Surrogate-model predictions

The N_O–Hf_Si pair in sinoite (disilicon dinitride oxide) was studied in estimated HSE06 (remark: shallow levels aren't counted), where its transition level below conduction band (-1/-3) equals 0.23 eV.

The Ta_W–Sc_W pair in 2H-tungsten disulfide was studied in surrogate HSE06 (remark: shallow levels aren't counted), where its transition level above valence band (-1/-2) equals 0.43 eV.

The N_Si–F_Si pair in 4H-silicon carbide was studied in surrogate HSE06, where its binding energy (positive if they attract) (Fermi level at the conduction band's bottom) equals 1.84 eV.

The O_i–Cu_i pair in bixbyite indium oxide (Ia-3) was studied in estimated HSE06, where its binding energy (positive if they attract) (Cu_i(+1) + O_i(0) → Cu_i–O_i(+1)) equals 0.62 eV.

Within estimated HSE06, the Cu_i–v_S pair in 2H-molybdenum disulfide is found to have a binding energy (positive if they attract) (Fermi level at mid-gap) of 1.38 eV.

As on Se's site next to Be on W's site in 2H-WSe2 (P63/mmc) was studied in ML-predicted HSE06, where its binding energy (positive if they attract) (As_Se(0) + Be_W(0) → As_Se–Be_W(0)) equals 0.74 eV.

Ag migration by the interstitial mechanism in Si3N4 (P63/m) (β-phase, charge +2) was studied in ML-predicted r²SCAN, where its migration barrier equals 0.2 eV.

Within ML-estimated HSE06, the Ni_i–Ge_Ga pair in wurtzite gallium nitride is found to have a binding energy (positive if they attract) (Fermi level at mid-gap) of -0.24 eV.

Within estimated HSE06, the N_O–C_Si pair in zircon-type ZrSiO4 (remark: shallow levels aren't counted) is found to have a transition level above valence band (+5/+4) of 0.56 eV.

The Ni_i–As_O pair in m-zirconia was studied in estimated HSE06 (remark: shallow levels aren't counted), where its transition level above valence band (-1/-3) equals 5.2 eV.

Na on the Sc site paired with Mn in an interstitial position in cubic Sc2O3 was studied in ML-predicted HSE06 (remark: shallow levels aren't counted), where its transition level above valence band (+1/0) equals 2.5 eV.

Within estimated HSE06, B on Ge's site next to Te on O's site in rutile GeO2 (P42/mnm) is found to have a binding energy (positive if they attract) (B_Ge(+1) + Te_O(+4) → B_Ge–Te_O(+5)) of 3.75 eV.

Within ML-estimated r²SCAN, interstitial B (B_i) diffusion in wurtzite aluminum nitride (P63mc) (+1 charge state) is found to have a migration barrier of 1.15 eV.

Hf on Ga's site next to Si on Ga's site in beta-Ga2O3 (C2/m) was studied in surrogate HSE06, where its binding energy (positive if they attract) (between neutral defects) equals -0.28 eV.

Within ML-HSE06, the Mn_Hf–Lu_Hf pair in hafnium oxide (HfO2) (Pca21) is found to have a binding energy (positive if they attract) (Lu_Hf(-1) + Mn_Hf(+1) → Lu_Hf–Mn_Hf(0)) of 0.29 eV.

Within ML-HSE06, Zr on Ga's site next to interstitial N in zinc-blende GaAs (F-43m) is found to have a binding energy (positive if they attract) (Zr_Ga(+1) + N_i(-1) → Zr_Ga–N_i(0)) of 0.92 eV.

The O_Hf–Cd_Zr pair in HZO (HfZrO4) (Pc) (an ordered alloy) was studied in ML-estimated HSE06, where its binding energy (positive if they attract) (between neutral defects) equals 1.64 eV.

The Y_Ce–Sn_Ce pair in cubic ceria was studied in estimated HSE06 (remark: shallow levels aren't counted), where its transition level above valence band (-1/-2) equals 3.36 eV.

Within ML-estimated r²SCAN, interstitial Bi (Bi_i) diffusion in fluorite-type calcium fluoride (Fm-3m) (+1 charge state) is found to have a migration barrier of 1.28 eV.

The Ge_B–C_N pair in hexagonal boron nitride was studied in surrogate HSE06 (remark: shallow levels aren't counted), where its transition level above valence band (+1/0) equals 0.79 eV.

Within surrogate r²SCAN, Ag migration by the vacancy mechanism in ZnSe (F-43m) (zinc-blende, on Zn's site, paired with a vacancy of Zn, charge -2) is found to have a migration barrier of 1.32 eV.

Within surrogate HSE06, the Ti_Cd–I_Te pair in zinc-blende cadmium telluride (F-43m) is found to have a binding energy (positive if they attract) (Fermi level at mid-gap) of 0.16 eV.

Interstitial Te (Te_i) diffusion in corundum alumina (R-3c) (-2 charge state) was studied in ML-estimated r²SCAN, where its migration barrier equals 2.11 eV.

Within ML-estimated HSE06, the Sn_i–Cl_i pair in rutile tin dioxide (P42/mnm) is found to have a binding energy (positive if they attract) (Cl_i(+1) + Sn_i(+2) + 2 e⁻ → Cl_i–Sn_i(+1)) of 0.49 eV.